a rhombohedral MgPdF<sub>6</sub>(0001)/orthorhombic BaH<sub>2</sub>(001) heterostructure, lattice match 2 was studied in ML-r2SCAN+rVV10 with HSE06 band edges, where its E<sub>c</sub>(MgPdF<sub>6</sub>) - E<sub>c</sub>(BaH<sub>2</sub>) equals -2.27 eV.

Within ML-r2SCAN+rVV10 with HSE06 band edges, a rhombohedral CrGeTe<sub>3</sub>(0001)/cubic BAs(111)A heterostructure, lattice match 2 is found to have an E<sub>c</sub>(CrGeTe<sub>3</sub>) - E<sub>c</sub>(BAs) of -1.08 eV.

a tetragonal CuGaSe<sub>2</sub>(110)/cubic CaF<sub>2</sub>(110) heterostructure, lattice match 3 was studied in ML-r2SCAN+rVV10 with HSE06 band edges, where its E<sub>c</sub>(CuGaSe<sub>2</sub>) - E<sub>c</sub>(CaF<sub>2</sub>) equals -2.86 eV.

Within ML-r2SCAN+rVV10 with HSE06 band edges, Pmn21 AgCu2PS4(110) on R-3m TlErS2(0001) (remark: 4f levels left out) is found to have an E<sub>c</sub>(AgCu<sub>2</sub>PS<sub>4</sub>) - E<sub>c</sub>(TlErS<sub>2</sub>) of -0.45 eV.

Within ML-r2SCAN+rVV10 with HSE06 band edges, a tetragonal HfO<sub>2</sub>(001)/tetragonal CuGaSe<sub>2</sub>(103) heterostructure is found to have an E<sub>c</sub>(HfO<sub>2</sub>) - E<sub>c</sub>(CuGaSe<sub>2</sub>) of 1.15 eV.

Within ML-r2SCAN+rVV10 with HSE06 band edges, an orthorhombic CaTiO<sub>3</sub>(100)/cubic CdSe(110) heterostructure is found to have an E<sub>c</sub>(CaTiO<sub>3</sub>) - E<sub>c</sub>(CdSe) of 0.31 eV.

a tetragonal AlGaAs<sub>2</sub>(112) [zincblende (110)]/orthorhombic Sc<sub>2</sub>S<sub>3</sub>(001) heterostructure was studied in ML-r2SCAN+rVV10 with HSE06 band edges, where its E<sub>c</sub>(AlGaAs<sub>2</sub>) - E<sub>c</sub>(Sc<sub>2</sub>S<sub>3</sub>) equals 0.93 eV.

Within ML-r2SCAN+rVV10 with HSE06 band edges, a rhombohedral YOF(0001)/rhombohedral KLaS<sub>2</sub>(0001) heterostructure is found to have an E<sub>c</sub>(YOF) - E<sub>c</sub>(KLaS<sub>2</sub>) of -0.77 eV.

a cubic KCl(100)/cubic Cu<sub>3</sub>TaSe<sub>4</sub>(110) heterostructure was studied in ML-r2SCAN+rVV10 with HSE06 band edges, where its E<sub>c</sub>(KCl) - E<sub>c</sub>(Cu<sub>3</sub>TaSe<sub>4</sub>) equals 1.37 eV.

a hexagonal MnTe(10-10)/rhombohedral KTbS<sub>2</sub>(0001) heterostructure, lattice match 2 was studied in ML-r2SCAN+rVV10 with HSE06 band edges (remark: 4f levels left out), where its E<sub>c</sub>(MnTe) - E<sub>c</sub>(KTbS<sub>2</sub>) equals -2.79 eV.

Within ML-r2SCAN+rVV10 with HSE06 band edges, an orthorhombic FeP<sub>2</sub>(101)/orthorhombic BeSiN<sub>2</sub>(010) heterostructure is found to have an E<sub>c</sub>(FeP<sub>2</sub>) - E<sub>c</sub>(BeSiN<sub>2</sub>) of -2.61 eV.

P-3m1 Cs2PtC2(11-20) on Cmcm Ta3N5(110) was studied in ML-r2SCAN+rVV10 with HSE06 band edges, where its E<sub>c</sub>(Cs<sub>2</sub>PtC<sub>2</sub>) - E<sub>c</sub>(Ta<sub>3</sub>N<sub>5</sub>) equals 0.83 eV.

P212121 ZnO2H2(001) on Fm-3m PbSe(110) was studied in ML-r2SCAN+rVV10 with HSE06 band edges, where its E<sub>c</sub>(ZnO<sub>2</sub>H<sub>2</sub>) - E<sub>c</sub>(PbSe) equals 1.74 eV.

a hexagonal CdS(11-20)/cubic InAs(100) heterostructure was studied in ML-r2SCAN+rVV10 with HSE06 band edges, where its E<sub>c</sub>(CdS) - E<sub>c</sub>(InAs) equals 0.58 eV.

Within ML-r2SCAN+rVV10 with HSE06 band edges, a cubic CaSe(100)/cubic TbNiSb(100) heterostructure (remark: 4f levels left out) is found to have an E<sub>c</sub>(CaSe) - E<sub>c</sub>(TbNiSb) of 0.30 eV.

a rhombohedral MgPSe<sub>3</sub>(0001)/tetragonal Ba<sub>2</sub>SnO<sub>4</sub>(001) heterostructure was studied in ML-r2SCAN+rVV10 with HSE06 band edges, where its E<sub>c</sub>(MgPSe<sub>3</sub>) - E<sub>c</sub>(Ba<sub>2</sub>SnO<sub>4</sub>) equals -2.84 eV.

Within ML-r2SCAN+rVV10 with HSE06 band edges, Pmmn CrSBr(001) on I-42d AgAlTe2(101) is found to have an E<sub>c</sub>(CrSBr) - E<sub>c</sub>(AgAlTe<sub>2</sub>) of -1.49 eV.

Within ML-r2SCAN+rVV10 with HSE06 band edges, I41/amd TiO2(112) on Cmcm SnSe(010) is found to have an E<sub>c</sub>(TiO<sub>2</sub>) - E<sub>c</sub>(SnSe) of -0.38 eV.

P63/mmc SrAgP(10-10) on P212121 BaGeO3(001) was studied in ML-r2SCAN+rVV10 with HSE06 band edges, where its E<sub>c</sub>(SrAgP) - E<sub>c</sub>(BaGeO<sub>3</sub>) equals -0.04 eV.

a cubic CdS(100)/rhombohedral AlF<sub>3</sub>(10-14) heterostructure, lattice match 2 was studied in ML-r2SCAN+rVV10 with HSE06 band edges, where its E<sub>c</sub>(CdS) - E<sub>c</sub>(AlF<sub>3</sub>) equals -2.95 eV.

Within ML-r2SCAN+rVV10 with HSE06 band edges, a cubic PtP<sub>2</sub>(110)/tetragonal SrTiN<sub>2</sub>(001) heterostructure is found to have an E<sub>c</sub>(PtP<sub>2</sub>) - E<sub>c</sub>(SrTiN<sub>2</sub>) of -0.04 eV.

Within ML-r2SCAN+rVV10 with HSE06 band edges, I-42d CuGaSe2(103) on P63/mmc WSe2(0001) is found to have an E<sub>c</sub>(CuGaSe<sub>2</sub>) - E<sub>c</sub>(WSe<sub>2</sub>) of -0.55 eV.

Within ML-r2SCAN+rVV10 with HSE06 band edges, a hexagonal KSnAs(10-10)/cubic ZnS(111)A heterostructure is found to have an E<sub>c</sub>(KSnAs) - E<sub>c</sub>(ZnS) of -0.05 eV.

Within ML-r2SCAN+rVV10 with HSE06 band edges, a cubic BAs(110)/cubic SnTe(110) heterostructure is found to have an E<sub>c</sub>(BAs) - E<sub>c</sub>(SnTe) of 0.99 eV.

a cubic ZnRh<sub>2</sub>O<sub>4</sub>(110)/tetragonal InGaP<sub>2</sub>(112) [zincblende (110)] heterostructure was studied in ML-r2SCAN+rVV10 with HSE06 band edges, where its E<sub>c</sub>(ZnRh<sub>2</sub>O<sub>4</sub>) - E<sub>c</sub>(InGaP<sub>2</sub>) equals 0.47 eV.

Within ML-r2SCAN+rVV10 with HSE06 band edges, an orthorhombic Ca<sub>3</sub>SiO(001)/cubic BaSnO<sub>3</sub>(100) heterostructure is found to have an E<sub>c</sub>(Ca<sub>3</sub>SiO) - E<sub>c</sub>(BaSnO<sub>3</sub>) of 1.60 eV.

a cubic CdO(100)/cubic MgO(100) heterostructure was studied in ML-r2SCAN+rVV10 with HSE06 band edges, where its E<sub>c</sub>(CdO) - E<sub>c</sub>(MgO) equals -5.12 eV.

Within ML-r2SCAN+rVV10 with HSE06 band edges, Fm-3m NaBr(100) on I41/amd ScVO4(101) is found to have an E<sub>c</sub>(NaBr) - E<sub>c</sub>(ScVO<sub>4</sub>) of 2.27 eV.

a trigonal La<sub>2</sub>O<sub>2</sub>S(01-11)/tetragonal AlInAs<sub>2</sub>(100) [zincblende (110)] heterostructure was studied in ML-r2SCAN+rVV10 with HSE06 band edges, where its E<sub>c</sub>(La<sub>2</sub>O<sub>2</sub>S) - E<sub>c</sub>(AlInAs<sub>2</sub>) equals 0.68 eV.

Within ML-r2SCAN+rVV10 with HSE06 band edges, a rhombohedral ScCl<sub>3</sub>(0001)/orthorhombic Sr<sub>2</sub>In<sub>2</sub>O<sub>5</sub>(100) heterostructure is found to have an E<sub>c</sub>(ScCl<sub>3</sub>) - E<sub>c</sub>(Sr<sub>2</sub>In<sub>2</sub>O<sub>5</sub>) of -0.25 eV.

a hexagonal LaSeF(0001)/hexagonal ZnO(10-10) heterostructure was studied in ML-r2SCAN+rVV10 with HSE06 band edges, where its E<sub>c</sub>(LaSeF) - E<sub>c</sub>(ZnO) equals 1.26 eV.

F-43m YNiBi(110) on F-43m BeTe(110) was studied in ML-r2SCAN+rVV10 with HSE06 band edges, where its E<sub>c</sub>(YNiBi) - E<sub>c</sub>(BeTe) equals -0.96 eV.